A fitted model's guesses for possibly hypothetical materials:

With ML-r2SCAN, we obtain for Nb3Fe3B [Fd-3m] an unscreened plasma frequency of 2.02 eV.
Calculations on Ba12Mg6InPd2Rh3 [P4] with ML-r2SCAN+rVV10 yield an unscreened plasma frequency of 1.85 eV.
With ML-r2SCAN+rVV10, we obtain for Y4MgBi3Te4 [I4/mmm] an unscreened plasma frequency of 4.05 eV.
Calculations on La5Ga2Ge5Pt6 [C2/m] with ML-r2SCAN yield an unscreened plasma frequency of 3.01 eV.